Machine-learning estimates for known or invented materials (not simulated directly).

Q: What does ML-r2SCANh give for Zn6IBr15Cl2 [P-1, No. 2] (remark: without LO-TO splitting)?
A: The highest zone-center phonon is 296 cm-1.

Task: estimate the ML-r2SCAN+rVV10 result for Mn2Rb4SiTe5 [R3, No. 146] (remark: without LO-TO splitting).
Answer: highest zone-center phonon 314 cm-1

Q: What does ML-DFT-r2SCAN give for SrH2Te2O8 [R-3, No. 148] (remark: without LO-TO splitting)?
A: The highest zone-center phonon is 3151 cm-1.

Q: What does ML-DFT-r2SCAN give for AlGaCu2Se4 [I-4, No. 82] (remark: without LO-TO splitting)?
A: The highest zone-center phonon is 350 cm-1.

Task: estimate the ML-r2SCAN+U result for Ca2MnTiO5 [Ima2] (remark: without LO-TO splitting).
Answer: highest zone-center phonon 757 cm-1

Task: estimate the ML-r2SCANh result for behoite (beryllium hydroxide) (remark: without LO-TO splitting).
Answer: highest zone-center phonon 3513 cm-1

Task: estimate the ML-r2SCANh result for Cu6Li4Sr5Se10 [P-6m2, No. 187] (remark: without LO-TO splitting).
Answer: highest zone-center phonon 384 cm-1

Q: What does ML-DFT-r2SCAN give for AlGa6SiNi8 [P4/mmm, No. 123] (remark: without LO-TO splitting)?
A: The highest zone-center phonon is 329 cm-1.

Q: What does ML-DFT-r2SCAN give for Pt5B2 [Cmmm] (remark: without LO-TO splitting)?
A: The highest zone-center phonon is 614 cm-1.

Q: What does ML-DFT-r2SCAN give for Nb2CuO5 [Cmcm, No. 63] (remark: without LO-TO splitting)?
A: The highest zone-center phonon is 793 cm-1.

Task: estimate the ML-DFT-r2SCAN result for K2S2O5 [P2_1/m, No. 11] (remark: without LO-TO splitting).
Answer: highest zone-center phonon 1172 cm-1

Q: What does ML-DFT-HSE06 give for Ta2V3Cu2O12 [C2, No. 5] (remark: without LO-TO splitting)?
A: The highest zone-center phonon is 875 cm-1.